Machine-learning estimates, not calculations

formula & functional & remark & work of separation [J/m²] \\
\hline
Sr(0001) covered by PtCoO₂(01-12) & estimated r2SCAN+rVV10 & - & 2.4 \\
NaTmS₂(10-14) covered by Pt₅Se₄(001) & estimated r2SCAN+rVV10 & this method failed a lab check: work of separation & 0.8 \\
TiN(001)–ScPO₄(100) interface & estimated r2SCAN+rVV10 & this method failed a lab check: a work of adhesion's change between two substrates & 0.8 \\
Ge₂Sb₂Te₅(0001) covered by HfS₃(001) & estimated r2SCAN+rVV10 & - & 0.3 \\
hexagonal C(0001) covered by NbTe₂(20-1) & estimated r2SCAN+rVV10 & - & 0.3 \\
Al(100) covered by Ti₂Se(100) & estimated r2SCAN+rVV10 & - & 2.6 \\
Ce(001) on Ga2O3(100) (β-gallia structure) & estimated r2SCAN+rVV10 & this method failed a lab check: a work of adhesion's change between two substrates & 1.6 \\
Ce(111) on Ta-ended Ta2B(001) (CuAl2 structure) & estimated r2SCAN+rVV10 & this method has passed no lab check, and failed one on pairs that react & 3.1 \\
TlBiTe₂(0001) covered by Ta₅N₆(0001) & estimated r2SCAN+rVV10 & this method failed a lab check: work of separation & 1.4 \\
R-3m RbHoS2(10-14) on Pnnm CaCl2(110) & estimated r2SCAN+rVV10 & - & 0.7 \\
Sb₂Te₃(0001) covered by As₂S₃(010) & estimated r2SCAN+rVV10 & - & 0.3 \\
Fm-3m SrSe(100) on P2/c InTaO4(010) & estimated r2SCAN+rVV10 & - & 0.7 \\
ZrSiO₄(100) covered by Pr₂O₂Te(101) & estimated r2SCAN+rVV10 & - & 0.7 \\
Zr₃GeO₈(101) covered by Ca(110) & estimated r2SCAN+rVV10 & this method failed a lab check: work of separation & 2.2 \\
RuTe₂(100) covered by RuAl(100) & estimated r2SCAN+rVV10 & this method failed a lab check: work of separation & 3.1 \\
Cr(110) on Ti-ended Ti2SnC(0001) (211 MAX structure) & estimated r2SCAN+rVV10 & this method has passed no lab check, and failed one on pairs that react & 4.5 \\
Cs₂O(0001) covered by Cu₃Au(111) & estimated r2SCAN+rVV10 & this method failed a lab check: work of separation & 0.6 \\
BiGaO₃(100) covered by Ni₂Si(100) & estimated r2SCAN+rVV10 & this method failed a lab check: work of separation & 1.8 \\
cubic CdSe(111)A covered by Pt₂B(0001) & estimated r2SCAN+rVV10 & this method failed a lab check: work of separation & 1.3 \\
Pt(111) on B-ended Ta2B(001) (CuAl2 structure) & estimated r2SCAN+rVV10 & this method has passed no lab check, and failed one on pairs that react & 4.8 \\
WN(0001) covered by ZrB₂(0001) & estimated r2SCAN+rVV10 & - & 6.2 \\
R32 Ni3S2(21-31) on Pnnm CaCl2(010) & estimated r2SCAN+rVV10 & this method failed a lab check: work of separation & 0.5 \\
Ta₅B₆(111) covered by Re(10-10) & estimated r2SCAN+rVV10 & - & 4.9 \\
YAlO₃(001) covered by SiC(110) (F-43m) & estimated r2SCAN+rVV10 & - & 3.6 \\